Machine-learning estimates, not calculations

Within surrogate hybrid DFT (HSE06), migration of the N(C)–V(C) pair in 3C-CSi in F-43m, No. 216 (net charge 0) is found to have a migration barrier of 3.85 eV.